Estimates, from a fitted model

# ML-estimated formation enthalpy [eV/at.]; ML-estimated characteristic Debye temperature [kelvin]; ML-estimated melting point T_m [K]
triclinic Cl₅Ru₂S₄ (P1) | -0.61, 200, 550
hexagonal Ge₂O (P6₃/mmc) | -0.76, 300, 880
Ge4As2Te7 | -0.16, 210, 780
Al₂NiY | -0.65, 430, 1500
Cl₅Ga₃HgTe₃ | -0.92, 160, 760
Na0.96Li0.04H | -0.30, 490, 760
Al₁₁Gd₃ | -0.39, 380, 1500
CsS₄Tc | -0.76, 150, 900